Na$_{2}$PdS$_{2}$ (Cmc2$_{1}$) by ML-r2SCAN+rVV10 => electron band mass 0.7 m_0
C$_{2}$H$_{2}$N$_{4}$O$_{12}$ (P2$_{1}$/c) by ML-r2SCAN+rVV10 => electron band mass 8 m_0
H$_{6}$C$_{3}$S$_{3}$IO$_{2}$ (P2$_{1}$2$_{1}$2$_{1}$) by ML-r2SCAN+rVV10 => electron band mass 7 m_0
TlNa2BiBr6 (R3) by ML-r2SCAN+rVV10 => electron band mass 1.6 m_0